Estimated by a model fitted to DFT

## 4H-SiC, La on C's site next to P on C's site
ML-HSE06 results
remark: shallow levels aren't counted
transition level below conduction band (+2/+1): 1.87 eV